Calculated results with some random noise added

## theta-Al2O3, nitrogen at an oxygen site next to a missing aluminum atom
approximate HSE06 results
remark: N_O–v_Al(+2) can rearrange into a lower defect; N_O–v_Al can rearrange into a lower defect; the host may rearrange around v_Al(+1)
binding energy (positive if they attract) (N_O(+1) + v_Al(+1) → N_O–v_Al(+2)): 5.2 eV

## alpha-quartz SiO2 [P3221], complex of Mg substituting for Si and one Hf atom in place of a host Si atom at nearest-neighbour separation
approximate HSE06 results
pair binding energy for a Fermi level at the conduction band's bottom: -0.04 eV

## monoclinic HfO2, W on Hf's site next to a vacancy of O
approximate HSE06 results
ε(+3/+2) above the valence band maximum: 3.48 eV

## wurtzite GaN, extra Be atom between lattice sites with the Mn_Ga substitutional defect as its nearest neighbour
approximate HSE06 results
(+3/+2) level measured from the valence band maximum: -0.41 eV

## bixbyite Y2O3, complex of calcium in place of one yttrium atom and a vacant yttrium site
approximate HSE06 results
remark: Ca_Y–v_Y(-4) may not be converged
transition level above valence band (-3/-4): 2.59 eV